Machine-learning estimates, not calculations

With ML-predicted HSE06, we obtain for the nearest-neighbour pair of a single Si atom replacing O and the V_Hf defect in monoclinic HfO2 (remark: shallow levels aren't counted) a location of ε(0/-2) above the valence band edge of 3.39 eV. With surrogate HSE06, we obtain for a nearest-neighbor pair of a Cr interstitial and Ge at a C site in diamond (remark: shallow levels aren't counted) a transition level above valence band (+2/+1) of 1.71 eV. With estimated HSE06, we obtain for Mn at a Ga site paired with an extra, interstitial Co atom in wurtzite GaN (remark: shallow levels aren't counted) a location of ε(+2/+1) above the valence band edge of 0.98 eV.